Rough figures, taken from calculations and perturbed at random

monoclinic HfO2 (P21/c, #14), Al_Hf–Ti_Hf | approximate HSE06 hybrid DFT | (3-/2-) triple acceptor level above the valence band 5.51 eV
ordered Hf0.5Zr0.5O2 (Pc, #7), N_O–N_O, an ordered alloy | approximate HSE06 hybrid DFT | (+/2+) double donor level above the valence band 2.15 eV
quartz (SiO2) (P3221, #154), F_O–v_Si | approximate HSE06 hybrid DFT (remark: F_O–v_Si(-3) may not be converged) | (3-/2-) triple acceptor level above the valence band 5.17 eV